1. La3MgCrTe7 (P63): ML-r2SCAN and HSE06 elastic constant C33 59 GPa
2. Au7PdTa8Zr4 (P6/mmm): ML-r²SCAN elastic constant C33 298 GPa
3. ZrNa2Te3 (C2/m): ML-r²SCAN elastic constant C33 59 GPa
4. ZnGa3F6 (Pnnm): ML-r2SCAN+U elastic constant C33 63 GPa
5. RbYCO3Cl2 (P-1): ML-r²SCAN elastic constant C33 45 GPa
6. LaRbGeS4 (P21): ML-r2SCAN+rVV10 elastic constant C33 37 GPa
7. Lu2Ca9Cs2Ge3O19 (R3m): ML-r²SCAN elastic constant C33 170 GPa
8. Mo4WTa (Cmmm): ML-r²SCAN elastic constant C33 447 GPa
9. AlPt6Pd2 (P42/mnm): ML-r²SCAN elastic constant C33 316 GPa
10. MgTaY (Imma): ML-r²SCAN elastic constant C33 106 GPa
11. MnCrV3 (Cmcm): ML-r²SCAN elastic constant C33 257 GPa
12. Hf2TiGa (P4/mmm): ML-r²SCAN elastic constant C33 159 GPa